Machine-learning estimates, not calculations

1. monoclinic ZrO2, Ag_Zr-N_i complex: surrogate HSE06 binding energy of the complex formed via Ag_Zr(-3) + N_i(-2) → Ag_Zr–N_i(-5) -0.84 eV
2. diamond-cubic Ge, Bi on Ge's site next to interstitial O: ML-estimated HSE06 pair binding energy at total charge +1 0.01 eV